Estimated by a model fitted to DFT

| crystal | symmetry | system | theory | result |
|---|---|---|---|---|
| SiC | P63mc | Fe migration by the vacancy mechanism, 4H, on Si's site, paired with a vacancy of Si, charge +3 | surrogate HSE06 | diffusion barrier 5.27 eV |
| o-HfO2 | Pca21 | first-neighbour pair formed by one Na atom in place of a host Hf atom and Ta on the Hf sublattice | estimated HSE06 | binding energy for E_F pinned at mid-gap 0.77 eV |